Predictions of a model fitted to DFT for materials that may not exist (not calculations).

ML-r²SCAN run on 4H-SiC (0001) covered by Zr2Si finished: γ_int = 1.65 J m-2
ML-r²SCAN run on Fe2AlSb3O12 (Cmmm) finished: shear modulus = 112 GPa
ML-r²SCAN+rVV10 run on Sr6Hf5Zn3In4 (11-1) (C2, #5) finished: E_vac − EF = 3.03 eV
ML-r²SCAN run on Sc6Sn3PW2 (P2/c, #13) finished: formation energy per atom = -0.64 eV per atom